Machine-learning estimates, not calculations

Task: estimate the ML-r2SCAN+rVV10 result for P6/mmm TiB2(0001) on Pnma GdAlO3(110) (remark: this method failed a lab check: work of separation).
Answer: work of separation per unit area 2.78 J m-2

Q: What does ML-r2SCAN+rVV10 give for P63/mmc Hf(0001) on P63mc CdS(0001)B (remark: this method failed a lab check: work of separation)?
A: The work of separation per unit area is 3.25 J m-2.

Q: What does ML-r2SCAN+rVV10 give for Li(110) [Im-3m] on a FeNi3(110) [Pm-3m] substrate?
A: The work of separation per unit area is 2.54 J m-2.

Q: What does ML-r2SCAN+rVV10 give for AgMg(110) on a CaTiO3(100) (orthorhombic perovskite structure) substrate (remark: this method failed a lab check: a work of adhesion's change between two substrates)?
A: The interface separation energy is 1.05 J m-2.

Q: What does ML-r2SCAN+rVV10 give for ScRh3(111) [Pm-3m] on a SnSe(100) [Pnma] substrate (remark: this method failed a lab check: work of separation)?
A: The work of separation per unit area is 1.88 J m-2.

Task: estimate the ML-r2SCAN+rVV10 result for P4/mmm BaNb7O9(001) on Pnma YF3(010) (remark: this method failed a lab check: work of separation).
Answer: work of separation per unit area 0.79 J m-2

Q: What does ML-r2SCAN+rVV10 give for Ce(001) on NbB(111) (CrB structure) (remark: this method has passed no lab check, and failed one on pairs that react)?
A: The interface separation energy is 3.17 J m-2.

Q: What does ML-r2SCAN+rVV10 give for Pd(111) [Fm-3m] on a HfB2(0001) [P6/mmm] substrate?
A: The work of separation per unit area is 5.81 J m-2.

Q: What does ML-r2SCAN+rVV10 give for CuAlO2(11-20) [P6_3/mmc] on a GdTaO4(001) [P2/c] substrate?
A: The work of separation per unit area is 1.94 J m-2.

Task: estimate the ML-r2SCAN+rVV10 result for AlF3(0001) [R-3c] on a Cr2O3(0001) [R-3c] substrate.
Answer: work of separation per unit area 1 J m-2

Task: estimate the ML-r2SCAN+rVV10 result for Nb3Pt(100) [Pm-3n] on a NaScO2(10-14) [R-3m] substrate (remark: this method failed a lab check: work of separation).
Answer: work of separation per unit area 1.31 J m-2

Q: What does ML-r2SCAN+rVV10 give for Sc3InN(110) [Pm-3m] on a MoO2(10-1) [P2_1/c] substrate?
A: The work of separation per unit area is 2.68 J m-2.

Task: estimate the ML-r2SCAN+rVV10 result for ScNi2(111) [Fd-3m] on an AlSb(111)A [F-43m] substrate (remark: this method failed a lab check: work of separation).
Answer: work of separation per unit area 2.67 J m-2

Task: estimate the ML-r2SCAN+rVV10 result for Nb(110) [Im-3m] on a Pt2Si(100) [I4/mmm] substrate.
Answer: work of separation per unit area 4.18 J m-2

Q: What does ML-r2SCAN+rVV10 give for P4/mbm Ta3B2(100) on I4/mcm RbN3(100) (remark: this method failed a lab check: work of separation)?
A: The work of separation per unit area is 1.24 J m-2.

Task: estimate the ML-r2SCAN+rVV10 result for NiSb(10-10) [P6_3/mmc] on a ZrGe2(001) [Cmcm] substrate.
Answer: work of separation per unit area 1.32 J m-2